# Learned estimates of DFT results for materials that may not exist

With ML-r²SCAN+rVV10, we obtain for SiGe(110)/Nb₂Se₃(101̄) (remark: this method failed a lab check) an interfacial work of separation of 0.75 J/m^2.